Calculated results with some random noise added

formula, space group, case, theory, remark, result
Ge, -, S on a lattice site neighboring the H interstitial (S(Ge)–Hᵢ), approximate HSE06, at or just beyond a band edge in HSE06, transition level (1+/1−) above Ev 0.71 eV
4H-SiC, -, Cl-on-C substitution neighboring interstitial C (Cl(C)–Cᵢ), approximate HSE06, Cl_C–C_i(+1) has rearranged away from the named sites; Cl_C–C_i(0) has rearranged away from the named sites, donor level (1+/0) above Ev 3.22 eV
monoclinic ZrO₂, -, Al-on-Zr substitution neighboring a Si-on-Zr substitution (Al(Zr)–Si(Zr)), approximate HSE06, -, acceptor level (0/1−) above Ev 0.74 eV
2H-WSe₂, P6₃/mmc, vacancy on the W sublattice (V(W)), approximate HSE06, -, acceptor level (0/1−) above Ev 0.59 eV